Formula & Space group & Method & Interband ε2 (3 eV) \\
\hline
CPt$_2$Te$_6$ & C2/m & ML-r2SCAN meta-GGA & 13.9 \\
YNi$_2$CuGa$_4$ & R-3m & ML-r2SCAN meta-GGA & 13.2 \\